Surrogate-model predictions for real and hypothetical materials (not first-principles results)

[ML-DFT (r2SCAN)] CrPS [Pnma]: density of states effective mass for electrons = 3 m0
[ML-r2SCAN+rVV10 with HSE06 band edges] SiSe2 [P21/c], N on Si's site (remark: further charges may be stable): transition level ε(+1/0) measured down from the CBM = 2.3 eV
[ML-r2SCAN+rVV10] TlFe(CO3)(OH) [P63/m]: c-axis hole mass mh,c = 18 m0
[ML-r2SCAN+rVV10] Ni8Sn3Cr [R-3m]: phonon cutoff frequency = 281 cm⁻¹
[ML-DFT (r2SCAN)] Rh3Ni3Ga2Zn [R-3m]: energy advantage of parallel spin alignment over the best alternative arrangement = 7 meV per magnetic atom
[ML-r2SCAN with HSE06 band edges] CaNiC2O6 [R-3], lithium-on-calcium substitution, under the most favorable growth conditions for the defect (remark: further charges may be stable): energy of formation for net charge 0 with the electron chemical potential at the VBM = 1.5 eV
[ML-r2SCAN+rVV10 and r2SCAN] GaNaCl4 [P212121]: maximum longitudinal piezoelectric voltage coefficient = 63 mV m/N
[ML-DFT (r2SCAN)] Ca9Hf21Sc14AsPd8 [P-42m]: imaginary part of the dielectric constant due to interband transitions at 1.25 eV = 30
[ML-r2SCAN+rVV10] Mn3Co2 [R-3m]: width of the hyperbolic region = 0.00 eV
[ML-r2SCAN+rVV10 shifted to the HSE06 gap] OsHg2Br8 [P-1]: photon energy hν at the 10 per micron onset of direct absorption = 1.7 eV
[ML-DFT (r2SCAN)] Sn3Cr5Y2 [Ibam]: bandgap calculated with spin–orbit coupling (SOC) = 0.0 eV
[ML-r2SCAN shifted to the HSE06 gap + SOC] In2DyAcSr4S10 [I222]: photon energy hν at the 1 per micron onset of direct absorption = 3.3 eV